| Crystal | Space group | Case | Theory | Remark | Result |
|---|---|---|---|---|---|
| Hf2CoIrSb2 | I-42d | neutral antimony vacancy (V_Sb), under antimony-rich conditions | ML-r2SCAN | - | formation energy 5.25 eV |
| kotoite (magnesium orthoborate) | - | silicon replacing boron (Si_B) | ML-r2SCAN with HSE06 band edges | further charges may be stable | transition level above valence band (+1/0) 4.55 eV |
| Se12H20Cl2Ti2OPt | P-1 | - | ML-r2SCAN+rVV10 | - | formation energy -0.49 eV per atom |
| ZrP2Se6(121) surface | P4_2/m | from the bulk band edges | ML-HSE06 | - | ionization potential 6.21 eV |
| Mn3Mo2IrPd2 | P1 | - | ML-r2SCAN | - | plasma frequency 2.56 eV |
| Na2Al2SeS2O | Cc | - | ML-r2SCAN+rVV10 | - | formation energy -1.73 eV per atom |
| Al (100)/CuCl (110) | - | - | ML-r2SCAN+rVV10 with HSE06 band edges | this method failed a lab check | electron barrier 1.25 eV |
| Cmcm ScGe(010) on Pnma GaO2H(100) | - | - | ML-r2SCAN+rVV10 with HSE06 band edges | this method failed a lab check | electron barrier 0.38 eV |
| InP/Al0.5Ga0.5As0.375Sb0.625 heterojunction on a (001) In0.75Al0.25As substrate | - | - | ML-HSE06 + SOC | this method failed a lab check | hole barrier from the first layer into the second -0.61 eV |
| MgV2O2(BO3) | Pbam | - | ML-r2SCAN+U | - | estimated band gap 0.42 eV |
| Pd4S (001)/hexagonal MoS2 (0001) | - | - | ML-r2SCAN+rVV10 with HSE06 band edges | this method failed a lab check | electron barrier 0.67 eV |
| Pr3B3In(021) surface | Cmcm | - | ML-r2SCAN | - | work function 2.69 eV |
| BaVS3 | Cmc21 | S vacancy | ML-DD-RSH-CAM | further charges may be stable | transition level above valence band (0/-1) 1.92 eV |
| GaAl3O6 | Pc | interstitial H | an ML model of the study of a defect (r2SCAN, against HSE06's band edges) | further charges may be stable | defect's formation energy in mid-gap, under the growth that favours it 1.39 eV |
| melt-quenched amorphous Ga46S54 | - | - | ML-r2SCAN with HSE06's shift | a learned potential made the glass; this method failed a lab check | estimated Tauc gap 2.33 eV |
| melt-quenched amorphous Si0.53Ba0.47O1.113N0.278 | - | - | ML-r2SCAN | a learned potential made the glass | static dielectric constant 11.6 |
| RbSn2CN3H6Br6 | R3 | - | ML-r2SCAN+rVV10 | - | shear modulus 5.7 GPa |
| Cu2InBS4 | I-4 | zinc replacing indium (Zn_In) | ML-r2SCAN with HSE06 band edges | further charges may be stable | transition level above valence band (0/-1) 0.16 eV |
| HgSiN | P-3m1 | - | ML-r2SCAN+rVV10 | - | formation energy -0.53 eV per atom |
| Ti3Al (0001)/SrBiO3 (011) | - | - | ML-r2SCAN+rVV10 with HSE06 band edges | this method failed a lab check | electron barrier -0.13 eV |
| Ba2YTaO6 (barium yttrium tantalate) | I-43m | - | ML-r2SCAN | - | mean electron effective mass 0.74 electron masses |
| Ga5C3N | P63mc | Ge on C's site | ML-HSE06 | further charges may be stable | transition level above valence band (0/-1) 1.25 eV |
| AgMgAsO4 | I-4 | - | ML-r2SCAN | - | bulk modulus 59 GPa |
| Ta2Nb2CO | P2_1/m | - | ML-r2SCAN | - | estimated band gap 0.00 eV |